Surrogate-model predictions:

We ran ML-r2SCAN on a learned potential's paths on N vacancy (v_N) diffusion in triclinic C17H18N2O3 (P-1) (ion charge: 2, path: the easiest) and found that its migration barrier Em is 1.2 eV.

When orthorhombic NbSrO3F (Pna21) is calculated with ML-r²SCAN, the formation energy per atom is -3.4 eV/atom.

We ran ML-r2SCAN+D3 on amorphous Ge28Si8Te64 (remark: a learned potential made the glass) and found that its formation energy E_f is 0.1 eV/atom.

We ran an ML model of a dielectric-dependent hybrid+SOC on the interface of Sr0.5Pb0.5Zr0.5Hf0.5O3 with CaZr0.75Sn0.25O3 (substrate: Ba0.5Sr0.5HfO3(001)) (remark: this method failed a lab check) and found that its band offset VBM(first layer) − VBM(second layer) is 1.2 eV.